Estimates for ideal, clean interfaces

Sn(100) on TaN-ended Ta2N(11−21) (ε-Fe2N structure)
functional: estimated r2SCAN+rVV10
remark: this method has passed no lab check, and failed one on pairs that react
W_sep: 2.39 J/m²

Co₂Si(001) [Pnma]/Mg₂PN₃(100) [Cmc2₁] interface
functional: estimated r2SCAN+rVV10
remark: this method failed a lab check: work of separation
W_sep: 1.34 J/m²

NaMgF₃(010) [Pnma]/Cs₂TeBr₆(100) [Fm3̄m] interface
functional: estimated r2SCAN+rVV10
W_sep: 0.21 J/m²

Al(111) [Fm3̄m]/GaS(0001) [P6₃/mmc] interface
functional: estimated r2SCAN+rVV10
remark: this method failed a lab check: work of separation
W_sep: 0.32 J/m²

TiAl(110) [P4/mmm]/ZnSiN₂(100) [Pna2₁] interface
functional: estimated r2SCAN+rVV10
remark: this method failed a lab check: work of separation
W_sep: 2.43 J/m²

ZrO₂(100) [P4₂/nmc]/SnSe(100) [Pnma] interface
functional: estimated r2SCAN+rVV10
W_sep: 0.6 J/m²

ZnS(101̄0) [P6₃mc] [4H polytype]/SrZnO₂(100) [Pnma] interface
functional: estimated r2SCAN+rVV10
W_sep: 0.68 J/m²

I4/mmm In(101) on R-3c GaF3(10-14)
functional: estimated r2SCAN+rVV10
remark: this method failed a lab check: work of separation
W_sep: 0.54 J/m²

WC(112̄0) [P6̄m2]/ZnPtF₆(011̄2) [R3̄] interface
functional: estimated r2SCAN+rVV10
remark: this method failed a lab check: work of separation
W_sep: 3.46 J/m²

ZrTe(112̄0) [P6̄m2]/NbTe₂(201̄) [C2/m] interface
functional: estimated r2SCAN+rVV10
W_sep: 1.29 J/m²

CdS(100) [F4̄3m]/NiO(100) [Fm3̄m] interface
functional: estimated r2SCAN+rVV10
W_sep: 0.98 J/m²

WN(0001) [P6̄m2]/Ta₂C(011̄1) [P3̄m1] interface
functional: estimated r2SCAN+rVV10
W_sep: 5.48 J/m²

Gd₂BiO₂(103) [I4/mmm]/La₂BiO₂(103) [I4/mmm] interface
functional: estimated r2SCAN+rVV10
W_sep: 1.65 J/m²

LaRh₂(111) [Fd3̄m]/ZrNi₃(0001) [P6₃/mmc] interface
functional: estimated r2SCAN+rVV10
W_sep: 3.5 J/m²

Cu₂GeTe₃(101) [Imm2]/TiB(101) [Pnma] interface
functional: estimated r2SCAN+rVV10
W_sep: 3.43 J/m²

MgBr₂(0001) [P3̄m1]/SrGd₂O₄(100) [Pnma] interface
functional: estimated r2SCAN+rVV10
W_sep: 0.25 J/m²